Gd<sub>5</sub>Si<sub>3</sub> on an AlN(000-1) substrate was studied in ML-r2SCAN, where its interfacial energy σ equals 1.46 J/m^2.
Within ML-r2SCAN+rVV10, amorphous Si<sub>38</sub>Se<sub>36</sub>Te<sub>26</sub> (remark: a learned potential made the glass) is found to have a density (d) of 3.72 g/cc.
the interface of GaP with In<sub>0.75</sub>Al<sub>0.25</sub>As<sub>0.5625</sub>Sb<sub>0.4375</sub>, pseudomorphic on In<sub>0.875</sub>Ga<sub>0.125</sub>P(001) was studied in ML-HSE06 with spin–orbit coupling (remark: this method failed a lab check), where its VBM of GaP relative to In<sub>0.75</sub>Al<sub>0.25</sub>As<sub>0.5625</sub>Sb<sub>0.4375</sub> equals -0.65 eV.
Within ML-r2SCAN+rVV10, LaGaO<sub>3</sub>(100) covered by Pt(111) (remark: this method failed a lab check) is found to have a work of separation of 1.44 J/m^2.
Within ML-r2SCAN+rVV10, Pm-3m BaNbO3(100) on P63/mmc MoTe2(0001) (remark: this method failed a lab check) is found to have a work of separation of 0.86 J/m^2.
Gd vacancy (Vac<sub>Gd</sub>) diffusion in GdSbTe<sub>3</sub> [P2/m] (ion charge: 3, path: the easiest) was studied in ML-HSE06 on a learned potential's paths, where its diffusion energy barrier equals 1.63 eV.
Within ML-r2SCAN+U, Sr2MnO4 [P4122] is found to have an effective mass of electrons of 3.2 m_e.
Mg6Sb3P [P21/c] was studied in ML-r2SCAN+rVV10, where its ΔH<sub>f</sub> equals -0.54 eV atom⁻¹.
Within ML-r2SCAN, the (112) facet of holmium tantalate [I4<sub>1</sub>/a] (from the bulk band edges) (remark: 4f levels left out) is found to have a valence band maximum below the vacuum level of 7.88 eV.
Within ML-r2SCAN, Li<sub>2</sub>ScCu<sub>2</sub>O (lithium scandium copper oxide) [R-3m] is found to have a shear modulus G of 40.0 GPa.
1L WSi<sub>2</sub>N<sub>4</sub>/NbC(100) was studied in ML-r2SCAN+rVV10, where its work per unit area to rigidly separate the interface equals 0.43 J/m^2.
Within ML-HSE06, Ga<sub>3</sub>GeO<sub>6</sub> [Ia-3] is found to have a predicted band gap of 0.09 eV.
OAl<sub>12</sub> [P2] was studied in ML-r2SCAN, where its resistivity ρ at 300 K equals 10.6 μΩ cm.
Within ML-r2SCAN, amorphous Fe58Ga20Ta16P6 oxide (remark: a learned potential made the glass) is found to have a dielectric constant κ (static) of 13.6.
Within ML-r2SCAN, Cs<sub>2</sub>Rb<sub>3</sub>KF<sub>6</sub> (cesium rubidium potassium fluoride) [C2/m] is found to have a static k value of 7.6.
Within ML-HSE06 with spin–orbit coupling, the interface of In<sub>x</sub>Ga<sub>1−x</sub>As (x = 0.3125) with In<sub>0.125</sub>Ga<sub>0.875</sub>As<sub>0.9375</sub>Sb<sub>0.0625</sub>, pseudomorphic on AlSb(001) (remark: this method failed a lab check) is found to have a CBM of In<sub>0.125</sub>Ga<sub>0.875</sub>As<sub>0.9375</sub>Sb<sub>0.0625</sub> relative to In<sub>0.3125</sub>Ga<sub>0.6875</sub>As of 0.06 eV.
Within ML-r2SCAN+rVV10, Mg<sub>7</sub>Hg<sub>15</sub>Sb<sub>2</sub>Se<sub>14</sub>S<sub>8</sub> [Cmc2<sub>1</sub>] is found to have an effective hole mass of 1.30 m_e.
Within ML-r2SCAN, the (100) facet of Rb<sub>2</sub>TlAsO<sub>3</sub> [P2<sub>1</sub>3] (from the bulk band edges) is found to have a valence band maximum below the vacuum level of 3.78 eV.
Within ML-r2SCAN with HSE06 band edges, RuGa on a Ge(100) substrate (remark: this method failed a lab check) is found to have an electron injection barrier of 0.65 eV.
Ce<sub>2</sub>Mo<sub>4</sub>Br<sub>5</sub>N<sub>2</sub>Cl<sub>16</sub> [P2/c] (temp. 300 K) was studied in ML-r2SCAN+U+rVV10, where its lattice thermal conductivity without isotope scattering equals 0.53 W/(m·K).
a Pt(111) (Fm-3m) contact on GdGaO<sub>3</sub>(001) (Pnma) was studied in ML-r2SCAN+rVV10 with HSE06 band edges (remark: this method failed a lab check; 4f levels left out), where its electron injection barrier equals 3.13 eV.
Within ML-r2SCAN+rVV10 with HSE06 band edges, SiO<sub>2</sub>(110) (I-42d) on a KNbO<sub>3</sub>(010) (Amm2) substrate is found to have a VBM of SiO<sub>2</sub> relative to KNbO<sub>3</sub> of -1.60 eV.
Pu/N site exchange in Pu<sub>16</sub>H<sub>12</sub>Ag<sub>2</sub>N<sub>8</sub> [P-1] (charge: 0) was studied in ML-r2SCAN+rVV10, where its E<sub>f</sub> (close antisite pair) equals 5.20 eV.
Within ML-r2SCAN, Re<sub>2</sub>P on a Ga<sub>2</sub>AsSb(110) substrate is found to have an interfacial energy σ of 1.33 J/m^2.